ML-DFT (r2SCAN) predicts that B4In7Ir10Zn8 (space group Immm) has a reflectance (633 nm) of 50 %. ML-DFT (r2SCAN) predicts that CHf2Ta (space group P4/nmm) has a reflectance (633 nm) of 55 %. ML-r²SCAN+rVV10 predicts that Au3NiPt2RbTe (space group P-6m2) has a reflectance (633 nm) of 49 %. ML-DFT (r2SCAN) gives BaAg2AlSn (space group I4mm) a reflectance (633 nm) of 54 %. ML-DFT (r2SCAN) predicts that Ge12Ni9Pt2Sn (space group P21/m) has a reflectance (633 nm) of 56 %. ML-DFT (r2SCAN) predicts that In3Ir2Mg2 (space group C2/m) has a reflectance (633 nm) of 51 %. ML-DFT (r2SCAN) predicts that In4Pd2Pt (space group Imma) has a reflectance (633 nm) of 59 %. ML-DFT (r2SCAN) gives Al4B9Sc6 (space group P-3m1) a reflectance (633 nm) of 50 %.